# Learned estimates of DFT results (not first-principles results)

[ML-r2SCAN] LiHg₂GaS₄ (space group #121) (remark: without LO-TO splitting): highest zone-center phonon = 373 cm-1
[ML-r2SCAN+U+rVV10] Na₂MnAuI₆ (space group #1): formation energy = -0.77 eV/atom
[ML-HSE06] La₂SiS₄Se (space group #57), (100) surface, from the bulk band edges: ionization potential = 6.17 eV
[ML-r2SCAN+rVV10] a-SiC (atomic ratio Si:C = 70:30, ρ = 2.364 g/cm³) (remark: a learned potential made the glass): Young's modulus = 147 GPa
[ML-HSE06] Ca₃Y₃AgS₈ (space group #14): estimated band gap = 2.25 eV
[ML-r2SCAN] HfZrCoNi (space group F-43m): estimated band gap = 0.00 eV
[ML-r2SCANh] ZnSc₂SnO₆ (space group #146): electronic permittivity = 4.05
[ML-r2SCAN+D3] amorphous As41Se59 (remark: a learned potential made the glass): estimated gap without tail states = 1.69 eV
[ML-r2SCAN+rVV10] amorphous Nb68W21Zr11 oxide (remark: a learned potential made the glass): formation energy = -2.74 eV/atom
[ML-PBEsol+SOC] Zr₈Sc₂N₉ (space group #12): resistivity at 300 K = 23.6 μΩ cm
[ML-r2SCAN] Fe₂CoPd₅ (space group #55): resistivity at 300 K = 4.7 μΩ cm
[ML-r2SCAN] Ca4Sn3O10 (space group Pbca): mean lattice thermal conductivity with one isotope of each element at 300 K by the Boltzmann equation in r2SCAN = 3.6 W/(m K)
[ML-r2SCAN+U] Na6Fe2(SeO3)4(SO4) (space group Fddd): electron effective mass = 2.13 m_e
[ML-r2SCAN+rVV10] amorphous aluminum zirconium oxynitride (Al₀.₇₅Zr₀.₂₅O₀.₇₆₂N₀.₅₇₅) (remark: a learned potential made the glass): formation energy = -2.45 eV/atom
[ML-r2SCAN] largely disordered Ni₃Hf/HfSiO₄ interface, interfacial oxygen 7 nm⁻² (remark: a learned potential made the glass): unrelaxed work of separation = 2.41 J/m²
[ML-r2SCAN] Ta13Sn9Se24S4 (space group Pma2): estimated band gap = 0.00 eV
[ML-r2SCAN+U] Ca₂LaScS₅ (space group #4): formation energy = -2.37 eV/atom
[ML-r2SCAN] W₀.₆₉B₀.₃₁ metallic glass (remark: a learned potential made the glass; the modulus is about 15% above a fully relaxed glass's): Young's modulus = 285 GPa
[ML-r2SCAN] B6Sb (space group R-3m), (01-12) surface: ionization potential = 5.59 eV
[ML-r2SCAN+rVV10] Cs4(NH2)2S (space group P4/mbm): hole mass = 2.81 m_e
[ML-r2SCAN with HSE06's shift] amorphous Ti34Ag66 (remark: a learned potential made the glass; this method failed a lab check): estimated Tauc gap = 2.40 eV
[ML-HSE06] HgC4N2H14Br4 (space group P21/c), N on H's site (remark: further charges may be stable): transition level above valence band (+1/0) = 0.63 eV
[ML-r2SCAN] Tl₂SbAsO₆ (space group #146), neutral missing Sb atom, at the Sb-rich extreme: formation energy = 8.56 eV
[ML-r2SCAN] LiBeIn₂PO₇ (space group #164): hole mass = 3.8 m_e